In place of calculations or measurements, all entries below give a machine-learned model's estimate of what the named method would yield. Some random noise has been added.

Here the binding energy (neutral pair relative to its separate neutral parts, positive if bound) for the nearest-neighbour pair of an interstitial Zr atom and an extra Cu atom between lattice sites in fluorite CeO2 is given by ML-estimated HSE06 as 0.3 eV.
Going by ML-estimated HSE06, the defect binding energy (pair and separate parts all uncharged, positive means bound) for the first-neighbour pair formed by Be at a site normally held by Ga and one N atom in an interstitial position in wurtzite GaN should be 1.34 eV.
We consider In substituting for Hf paired with the N-on-O substitution at nearest-neighbour distance in HfO2 (Pca21) (remark: all defects neutral), for which the ML-estimated HSE06 pairwise binding energy is about 0.4 eV.
As for a single TeN3V defect in silicon, the overall cluster binding energy (all species neutral, positive when more stable than the fully separated parts) with ML-estimated HSE06 comes out at 11.0 eV.
For a system consisting of Si (Fd-3m) containing H at an interstitial site attached to the vacancy-dopant cluster C2V, the ML-estimated HSE06 neutral-interstitial binding energy is 3.3 eV.
Turning to Ru substituting for Si immediately neighbouring a single Pd interstitial in silicon, the ML-estimated HSE06 neutral complex binding energy amounts to 1.5 eV.
The ML-estimated HSE06 value of the defect-pair binding energy (all species neutral, positive for attraction) for a pair of adjacent defects in Si (Fd-3m) comprising one Na atom in an interstitial position and Co occupying one Si site is 1.5 eV.
For the product of interstitial Cl falling into the B monovacancy in zinc-blende BAs (remark: all defects neutral), the pairwise binding energy expected from ML-estimated HSE06 is 4.40 eV.
The ML-estimated HSE06 prediction for the pair binding strength (energy by which the neutral pair lies below its separate neutral constituents) of the Ta_i defect and Se on the O sublattice side by side in SnO2 (P42/mnm) is about 0.38 eV.
For a defect pair in monolayer WS2 with a single F adatom next to Na occupying one W site, ML-estimated HSE06 gives the binding energy (separated minus paired, all defects neutral) as 1.3 eV.
What does ML-estimated HSE06 give for the neutral-interstitial binding energy of interstitial C bound to a vacant site bordered by two In in substitutional positions in Ge? about 4.17 eV.
The neutral-pair binding energy (positive when the pair is more stable than its separate neutral parts) that ML-estimated HSE06 assigns to the 1NN complex of a single Co interstitial with the Ag_i defect in β-Ga2O3 is 0.16 eV.
Turning to Sb(0001) on WO2(111) (tugarinovite structure) with Cl at an areal density of 4.6 nm^-2 where the two meet (remark: this method has passed no lab check, and failed one on pairs that react), the ML-estimated r2SCAN+rVV10 work of separation after relaxation amounts to 0.50 J/m².
For the interfacial segregation energy for one B atom in an interstitial position at the plane of contact between alpha-FeSi2 and SiGe(001) (remark: an idealized interface), the ML-estimated r2SCAN value is -3.62 eV.
Estimated neutral-pair binding energy (positive when the pair is more stable than its separate neutral parts) for SiGe, ordered as zinc blende (the real alloy is random) with one Sb atom in place of a host Ge atom sitting right next to the Ni_Ge substitutional defect (ML-estimated HSE06): 1.3 eV.
The segregation energy (negative when the best interface site is more stable than a site inside the semiconductor) that ML-estimated r2SCAN assigns to the N interstitial at the plane of contact between MoSi2 and Ge(001) (remark: an idealized interface) is -2.51 eV.
Next is a complex of an empty Te lattice site and Ti on the Cd sublattice at nearest-neighbour separation in CdTe (remark: all defects neutral), where ML-estimated HSE06 puts the defect-pair binding energy at 0.68 eV.
